# Learned estimates of DFT results for possibly hypothetical materials (not calculations)

SbSn<sub>4</sub>Te<sub>3</sub> [P42<sub>1</sub>2] / ML-DFT-r2SCAN / bulk modulus B: 41.5 GPa